# Properties predicted by machine learning (not simulated directly)

Compound  Space group  System  Functional  Remark  Result
Co2 La3 N7  Cmcm, No. 63  interchange of one La atom and one Co atom, charge: 0  ML-r2SCAN+U  -  energy to exchange two nearby atoms 4.71 eV
Ag1 Pd4 Pr1  P4/mmm, No. 123  -  ML-r²SCAN  -  energy of formation -0.51 eV/atom
amorphous As-S-Ge (43 at.% S and 9 at.% Ge, balance As)  -  -  ML-r2SCAN+D3  a learned potential made the glass  formation energy -0.05 eV/atom
Lu2 O7 Pd2(1 1 0) slab  Fd-3m, No. 227  -  an ML model of the study of adsorption in HSE06+D4 (starting from r2SCAN's structures)  -  adsorption energy of S by HSE06+D4 -1.11 eV
Cl1 H1 K2 S1  I-42m, No. 121  -  ML-r2SCAN+rVV10  -  mean electron mass 0.47 m_e
Pn-3m SiC2N4(100) on I-42d CuInSe2(110)  -  -  ML-r2SCAN+rVV10  this method failed a lab check  work of separation 0.73 J/m²
CuMnIr2O8  Cmmm  -  ML-HSE06  -  estimated band gap 0.00 eV
Na7 Nb1 O10 Si2  P2/m, No. 10  -  ML-r²SCAN  -  mean lattice thermal conductivity with one isotope of each element at 300 K by the Boltzmann equation in r2SCAN 2.01 W/(m K)
amorphous S-Sb-Si (14 at.% Sb and 8 at.% Si, balance S)  -  -  an ML model of a learned potential  -  density 2.62 g/cm³
Al2TiO5(010) (Cmcm)/InSb(110) (F-43m) interface  -  -  ML-r2SCAN+rVV10  this method failed a lab check  work of separation 0.38 J/m²
Mg1 Ni6 P4  P-6m2, No. 187  -  ML-r²SCAN  -  shear modulus 57 GPa
GaN/Mg0.125Zn0.875O on Al0.6875Ga0.3125N(10−10)  -  -  ML-HSE06 with spin–orbit coupling  this method failed a lab check  hole barrier from the first layer into the second 0.02 eV
scandium mononitride  Fm-3m, No. 225  Si_N  ML-r2SCAN with HSE06 band edges  further charges may be stable  transition level above valence band (0/-1) 0.83 eV
Ba2 Cd1 O5(1 1 0) slab  P-1, No. 2  -  ML-r²SCAN  -  ionization energy 3.80 eV
Nb1 Pt3 Sc2  P4/mmm, No. 123  -  ML-r²SCAN  -  energy of formation -1.03 eV/atom
Mn1 Rb4 Sb4(3 1 0) slab  C2/m, No. 12  -  ML-r²SCAN  -  surface energy 0.22 J/m2
Fe4 Mn1 Sc1(1 3 1) slab  Cmcm, No. 63  -  ML-r²SCAN  -  surface energy 2.06 J/m2
Ba1 La7 Mg16 Ni4 Rh4  Amm2, No. 38  -  ML-r²SCAN  -  bulk modulus 49.3 GPa
C4 Co1 Sr2  P-1, No. 2  -  ML-r²SCAN  -  energy of formation -0.09 eV/atom
BiMg2S3  P-3m1  (10-12) surface  ML-r²SCAN  -  surface energy 0.29 J/m2
ZnO/AlGaN (Al content 25%), pseudomorphic on AlN(0001)  -  -  ML-HSE06 with spin–orbit coupling  this method failed a lab check  electron barrier from the first layer into the second 0.74 eV
amorphous S-Si (32 at.% Si, balance S)  -  -  ML-r²SCAN  a learned potential made the glass  static dielectric constant 4.65
Cd1 F6 Np1  Fm-3m, No. 225  interchange of one Np atom and one Cd atom, charge: 0  ML-r2SCAN+U  -  energy to exchange two nearby atoms 1.89 eV
Fm-3m Pd(100) on P4/mmm CoPt(001)  -  -  ML-r2SCAN+rVV10  this method failed a lab check  work of separation 4.82 J/m²